Estimates, from a fitted model

For each compound: ML-estimated melting point [K]; ML-estimated bulk modulus [GPa]; ML-estimated thermal conductivity [W/(cm K)]
Si₇N₈, 2300, 211, 0.88
Y₃LuO₆, 2600, 149, 0.084
NiTl₃SbS₅, 790, 27.0, 0.0054
BaY2S4, 2000, 65, 0.0189
Cd0.38Mn0.62Te, 1200, 36.8, 0.0161
RbB2F6, 410, 12.4, 0.0191
TbBa₃Rb₂I₁₁, 880, 14.0, 0.00369
AlHfAs₃Cl₁₀N₄, 490, 13.1, 0.0117
CsSGeN (space group Pnma), 990, 30.8, 0.0189
Re₆I₁₁, 960, 20.6, 0.0191
PtCuSi (space group P6̄2m), 1200, 175, 0.141
Na3GaLa2O6, 1700, 89, 0.0196
Fe2MoO6, 1400, 175, 0.062
P₄Rh₇, 1800, 212, 0.430
Ir₈Br₄₁, 420, 10.9, 0.0093
PrRb₃I₆, 880, 10.5, 0.00466
Ga8Pd3, 800, 104, 0.332
CsZr3S4Br2, 1500, 31.1, 0.0169
Al₂Fe₃, 1500, 129, 0.176
Rh₃Hg₂Te₂, 1100, 94, 0.087
Sr₂I₃Br₂Cl, 770, 20.9, 0.0059
Al14FeCo5HO28, 1900, 211, 0.069
PtHo, 2200, 119, 0.307
RuVP, 1900, 221, 0.099
MoSeF₄, 450, 14.6, 0.0138
TlZr, 1700, 95, 0.231
SiSc2Cl2, 1300, 38.6, 0.0438
Li2CdPtS4, 1100, 58, 0.0242
Fe8Au5, 1400, 137, 0.274
PdTl, 1100, 92, 0.417
LiTm (space group Pm-3m), 950, 29.8, 0.325
Zn3Sb, 550, 51, 0.275